Estimated by a model fitted to DFT

surrogate hybrid DFT (HSE06) run on polar orthorhombic HfO2 (Pca21, No. 29), defect pair of boron on the hafnium site and a hafnium-site vacancy finished: E_bind (isolated defects minus complex) for B(Hf)′ + V(Hf)′ -> (B(Hf)–V(Hf))′′ = 0.89 eV
estimated hybrid DFT (HSE06) run on bixbyite In2O3, defect pair of carbon on the oxygen site and scandium on the indium site finished: E_bind (isolated defects minus complex) for C(O)•••••• + Sc(In)× -> (C(O)–Sc(In))•••••• = 0.45 eV
estimated hybrid DFT (HSE06) run on diamond (C), defect pair of substitutional silver and substitutional silver finished: E_bind (isolated defects minus complex) for Fermi energy at mid-gap = 6.07 eV
ML-predicted hybrid DFT (HSE06) run on MgO (Fm-3m), C on O's site next to interstitial H finished: E_bind (isolated defects minus complex) for C(O)•••• + H(i)• -> (C(O)–H(i))••••• = -0.84 eV
estimated hybrid DFT (HSE06) run on diamond cubic Si, defect pair of substitutional gold and cobalt in an interstitial position finished: E_bind (isolated defects minus complex) for neutral defects = 1.45 eV
ML-hybrid DFT (HSE06) run on 4H-SiC, defect pair of magnesium on the carbon site and oxygen in an interstitial position finished: E_bind (isolated defects minus complex) for Mg(C)′ + O(i)× -> (Mg(C)–O(i))′ = 1.53 eV
surrogate hybrid DFT (HSE06) run on hafnon (HfSiO4), defect pair of bromine on the oxygen site and germanium on the silicon site finished: E_bind (isolated defects minus complex) for neutral defects = 0.9 eV
ML-hybrid DFT (HSE06) run on α-Al2O3 (R-3c), Zr on Al's site next to interstitial Li finished: E_bind (isolated defects minus complex) for Zr(Al)′ + Li(i)′ -> (Zr(Al)–Li(i))′′ = 1.47 eV
estimated hybrid DFT (HSE06) run on ZnTe (F-43m), P on Te's site next to Si on Zn's site finished: E_bind (isolated defects minus complex) for P(Te)′ + Si(Zn)•• -> (P(Te)–Si(Zn))• = 1.03 eV
surrogate hybrid DFT (HSE06) run on HfZrO4 (Pc), Zn on Zr's site next to interstitial K, an ordered alloy finished: E_bind (isolated defects minus complex) for Zn(Zr)• + K(i)• -> (Zn(Zr)–K(i))•• = 0.63 eV
ML-predicted hybrid DFT (HSE06) run on c-BN, defect pair of rhenium on the boron site and a boron-site vacancy finished: E_bind (isolated defects minus complex) for neutral defects = 5.66 eV
surrogate hybrid DFT (HSE06) run on anatase TiO2 (I41/amd), As on O's site next to interstitial Li finished: E_bind (isolated defects minus complex) for As(O)••••••• + Li(i)• -> (As(O)–Li(i))•••••••• = -0.35 eV
surrogate hybrid DFT (HSE06) run on beta-Si3N4 (P63/m, No. 176), defect pair of yttrium on the silicon site and a nitrogen-site vacancy finished: E_bind (isolated defects minus complex) for Y(Si)′ + V(N)× -> (Y(Si)–V(N))′ = 2.24 eV
ML-estimated hybrid DFT (HSE06) run on zinc-blende GaAs (F-43m), Al on Ga's site next to B on Ga's site finished: E_bind (isolated defects minus complex) for neutral defects = -0.02 eV
surrogate hybrid DFT (HSE06) run on α-quartz SiO2 (P3221, No. 154), defect pair of arsenic on the silicon site and selenium on the oxygen site finished: E_bind (isolated defects minus complex) for Fermi energy at mid-gap = 1.01 eV
ML-hybrid DFT (HSE06) run on zincblende Si0.5Ge0.5 (F-43m, No. 216), defect pair of silicon on the germanium site and yttrium on the silicon site, atomically ordered alloy finished: E_bind (isolated defects minus complex) for Si(Ge)× + Y(Si)′ -> (Si(Ge)–Y(Si))′ = 0.39 eV
ML-hybrid DFT (HSE06) run on ZB InP, defect pair of scandium on the indium site and an indium-site vacancy finished: E_bind (isolated defects minus complex) for Sc(In)× + V(In)× -> (Sc(In)–V(In))× = 0.09 eV
ML-hybrid DFT (HSE06) run on bixbyite Y2O3, defect pair of silicon on the yttrium site and chlorine in an interstitial position finished: E_bind (isolated defects minus complex) for neutral defects = 3.39 eV
ML-hybrid DFT (HSE06) run on monoclinic ZrO2, defect pair of arsenic on the oxygen site and tin on the zirconium site finished: E_bind (isolated defects minus complex) for As(O)••• + Sn(Zr)× -> (As(O)–Sn(Zr))••• = 0.85 eV
ML-hybrid DFT (HSE06) run on diamond-cubic Ge, defect pair of a vacancy and iron in an interstitial position finished: E_bind (isolated defects minus complex) for neutral defects = 1.96 eV
ML-hybrid DFT (HSE06) run on wurtzite ZnO (P63mc, No. 186), defect pair of scandium on the zinc site and fluorine in an interstitial position finished: E_bind (isolated defects minus complex) for Fermi energy at the valence band edge = 0.11 eV
ML-estimated hybrid DFT (HSE06) run on wurtzite GaN (P63mc), interstitial C next to interstitial Ga finished: E_bind (isolated defects minus complex) for C(i)× + Ga(i)••• -> (C(i)–Ga(i))••• = 1.46 eV
estimated hybrid DFT (HSE06) run on tetragonal SrTiO3 (I4/mcm), P on Ti's site next to Sr on O's site finished: E_bind (isolated defects minus complex) for Fermi energy at the conduction band edge = 1.06 eV
ML-predicted hybrid DFT (HSE06) run on beta-Ga2O3, defect pair of calcium on the gallium site and cobalt in an interstitial position finished: E_bind (isolated defects minus complex) for neutral defects = 4.01 eV